Estimates, from a fitted model

For each compound: ML-estimated band gap E_g [eV]; ML-estimated highest phonon frequency [cm⁻¹]; ML-estimated bulk modulus [GPa]; ML-estimated dielectric constant ε_∞; ML-estimated enthalpy of formation [eV/atom]
Fe2PrP3O12 2.64 1200 90 3.43 -2.57
TiHCl0.8Br0.2O 2.02 1900 40 4.28 -1.88
Ga4GeS7 3.22 420 40 5.6 -0.84
H2Se0.9S0.1 3.67 3000 10 3.53 -0.12
Yb(AsN2)2 2.08 1000 90 5.4 -0.33
Pd2Ge3Se3 0.80 260 75 19.6 -0.38
Ba2YBi0.95B0.05O6 2.84 750 130 4.23 -2.76
Cs2AgBiBr5.12I0.88 2.23 170 22 4.80 -1.22
RbBa2Nb3O10 3.26 860 90 4.34 -3.05
Sm3GeS6Cl 2.66 410 60 6.0 -1.86
NaGa2AgSe4 (sodium gallium silver selenide) 2.02 270 41 5.6 -0.75
Na3TaPtS5 1.69 400 41 5.8 -1.11
BaCu2SiTe4 1.49 360 38 8.6 -0.62
Sm2NiIrO6 (samarium nickel iridium oxide) 0.58 650 180 6.7 -2.46
Ga2Te4AsBr7 1.78 300 15 5.5 -0.58
CuMg2O4 1.55 670 140 4.80 -2.03
K0.25Li0.75H3Se2O6 4.90 1900 25 3.02 -1.15
Gd4CoO7 (gadolinium cobalt oxide) 3.27 640 150 4.41 -3.34
RbEr4InSn2S12 1.99 370 47 5.7 -1.54
ZnMoAg2S3Se 1.72 430 42 6.7 -0.52
AlN0.96Sb0.04 4.69 770 200 4.46 -1.55
Fe0.04Cu1.96PbO2 (iron copper lead oxide) 1.73 620 59 7.6 -0.80
Cu1.71Ag0.29NiSnSe4 0.97 250 58 12.5 -0.33
Li2.1K0.9N (lithium potassium nitride) 1.72 670 30 4.27 -0.27